ML estimates for known or invented materials:

ML-r2SCAN with HSE06 band edges run on LiCuO in I4/mmm, interstitial Ni (remark: further charges may be stable) finished: transition level above valence band (+1/0) = 0.77 eV
ML-HSE06 run on alumina in Pbam, Y(O) (remark: further charges may be stable) finished: transition level above valence band (+1/0) = 5.20 eV
ML-HSE06 run on MgBeO2 in P63mc, F on O's site (remark: further charges may be stable) finished: transition level above valence band (+1/0) = 6.07 eV
ML-HSE06 run on W2O3(PO4)2 in Pnma, interstitial H (remark: further charges may be stable) finished: transition level above valence band (+1/0) = 3.20 eV
ML-r2SCAN with HSE06 band edges run on ordered ZnSe0.2S0.8 in I-4m2, S(i) (remark: further charges may be stable) finished: transition level above valence band (+1/0) = 0.53 eV
ML-r2SCAN with HSE06 band edges run on scandium vanadate in Cmcm, Ga(Sc) (remark: further charges may be stable) finished: transition level above valence band (+1/0) = 0.85 eV
ML-r2SCAN+rVV10 with HSE06 band edges run on Ba4CrS8Ti in P21, P(Cr) (remark: further charges may be stable) finished: transition level above valence band (+1/0) = 1.09 eV
ML-DD-RSH-CAM run on Ba2S7Ta2 in Imma, Ta(Ba) (remark: further charges may be stable) finished: transition level above valence band (+1/0) = 1.29 eV
ML-DD-RSH-CAM run on Bi2S3 in C2/m, S on Bi's site (remark: further charges may be stable) finished: transition level above valence band (+1/0) = 0.83 eV
ML-r2SCAN with HSE06 band edges run on MgO4Sc2 in Fd-3m, Cl(O) (remark: further charges may be stable) finished: transition level above valence band (+1/0) = 5.23 eV
ML-r2SCAN with HSE06 band edges run on CaN2Ti in Pna21, N(Ti) (remark: further charges may be stable) finished: transition level above valence band (+1/0) = 1.51 eV
ML-DD-RSH-CAM run on Ge3HfO8 in P1, P(Ge) (remark: further charges may be stable) finished: transition level above valence band (+1/0) = 6.58 eV
ML-HSE06 run on BaSb2O6 in P-31m, W on Sb's site (remark: further charges may be stable) finished: transition level above valence band (+1/0) = 3.59 eV
ML-HSE06 run on Ga7AlP8 in F-43m, interstitial Ga (remark: further charges may be stable) finished: transition level above valence band (+1/0) = 2.25 eV
ML-r2SCAN with HSE06 band edges run on melilite-type Ba2Ge2O7Zn, Sn(Zn) (remark: further charges may be stable) finished: transition level above valence band (+1/0) = 3.31 eV
ML-r2SCAN with HSE06 band edges run on carbon dioxide in R-3m, V(C) (remark: further charges may be stable) finished: transition level above valence band (+1/0) = 1.81 eV